Estimated by a model fitted to DFT

Calculations on Pmc2₁ AlGaN₂(100) [wurtzite (11-20)] with a Pnma sodium magnesium fluoride (010) overlayer with estimated r2SCAN+rVV10 yield a work of separation of 2 J/m².